Machine-learning estimates (not calculations)

When amorphous Ta40In32Sn18Ir10 oxide is calculated with ML-r²SCAN+rVV10 (remark: a learned potential made the glass), the Young's modulus is 103 GPa. We ran ML-r²SCAN+rVV10 on amorphous Si₀.₉Ta₀.₁O₁.₁₅₆N₀.₅₉₆ (remark: a learned potential made the glass) and found that its Young's modulus is 121 GPa. We ran ML-r²SCAN+rVV10 on amorphous Sn32Zn32Si20Se16 oxide (remark: a learned potential made the glass) and found that its Young's modulus is 85 GPa. We ran ML-r²SCAN on amorphous Nb33Co29P28Pb10 (remark: a learned potential made the glass; the modulus is about 15% above a fully relaxed glass's) and found that its Young's modulus is 133 GPa. We ran ML-r²SCAN+rVV10 on amorphous Si₀.₈₂Ta₀.₁₈O₁.₆₂₆N₀.₃₁ (remark: a learned potential made the glass) and found that its Young's modulus is 87 GPa. We ran ML-r²SCAN+rVV10 on amorphous Si67Ca33 oxynitride with 48% N (remark: a learned potential made the glass) and found that its Young's modulus is 117 GPa. We ran ML-r²SCAN+rVV10 on amorphous Al₀.₅₆Si₀.₄₄O₁.₁₂₆N₀.₃₉₆ (remark: a learned potential made the glass) and found that its Young's modulus is 150 GPa. When amorphous 72TiO₂-18SnO₂-10ZrO₂ (mol%) is calculated with ML-r²SCAN+rVV10 (remark: a learned potential made the glass), the Young's modulus is 126 GPa. We ran ML-r²SCAN on amorphous Fe₇₉P₁₂C₃B₆ (remark: a learned potential made the glass; the modulus is about 15% above a fully relaxed glass's) and found that its Young's modulus is 152 GPa. When amorphous Bi₁₃Se₇₃S₁₄ is calculated with ML-r²SCAN+rVV10 (remark: a learned potential made the glass), the Young's modulus is 14.0 GPa. We ran ML-r²SCAN on amorphous Fe₇₃B₂₄Al₃ (remark: a learned potential made the glass; the modulus is about 15% above a fully relaxed glass's) and found that its Young's modulus is 184 GPa. We ran ML-r²SCAN+rVV10 on amorphous Ag₂₇Sb₄Te₆₉ (remark: a learned potential made the glass) and found that its Young's modulus is 30.9 GPa. We ran ML-r²SCAN+rVV10 on amorphous Si₀.₅₈Ta₀.₃₁Al₀.₁₁O₁.₂₇₈N₀.₅₄₈ (remark: a learned potential made the glass) and found that its Young's modulus is 114 GPa. When amorphous Si₀.₆₄Ta₀.₃₆O₁.₂₅₄N₀.₆₁₈ is calculated with ML-r²SCAN+rVV10 (remark: a learned potential made the glass), the Young's modulus is 113 GPa. We ran ML-r²SCAN+rVV10 on amorphous Si₀.₄Al₀.₃₁Hf₀.₂₉O₁.₄₃₅N₀.₂₇₃ (remark: a learned potential made the glass) and found that its Young's modulus is 126 GPa. We ran ML-r²SCAN on amorphous Ni₅₀Co₁₁La₃₉ (remark: a learned potential made the glass; the modulus is about 15% above a fully relaxed glass's) and found that its Young's modulus is 44.9 GPa. When amorphous Zr₇₃Hf₂₇ is calculated with ML-r²SCAN (remark: a learned potential made the glass; the modulus is about 15% above a fully relaxed glass's), the Young's modulus is 68 GPa. When amorphous Sb68Si32 oxide is calculated with ML-r²SCAN+rVV10 (remark: a learned potential made the glass), the Young's modulus is 63 GPa. When amorphous Zn13In75Te12 is calculated with ML-r²SCAN+rVV10 (remark: a learned potential made the glass), the Young's modulus is 39.0 GPa. We ran ML-r²SCAN+rVV10 on amorphous Ti65In35 oxide (remark: a learned potential made the glass) and found that its Young's modulus is 117 GPa. We ran ML-r²SCAN+rVV10 on amorphous 31.6P₂O₅-31.6TiO₂-22.4MgO-14.5SrO (mol%) (remark: a learned potential made the glass) and found that its Young's modulus is 69 GPa. When amorphous Si₈₁N₁₉ (ρ = 2.651 g/cm³) is calculated with ML-r²SCAN+rVV10 (remark: a learned potential made the glass), the Young's modulus is 147 GPa. We ran ML-r²SCAN+rVV10 on amorphous Si₀.₆₅B₀.₂₇La₀.₀₈O₀.₅₇₈N₀.₈₃₁ (remark: a learned potential made the glass) and found that its Young's modulus is 136 GPa. When amorphous Co₅₈B₄₂ is calculated with ML-r²SCAN (remark: a learned potential made the glass; the modulus is about 15% above a fully relaxed glass's), the Young's modulus is 226 GPa.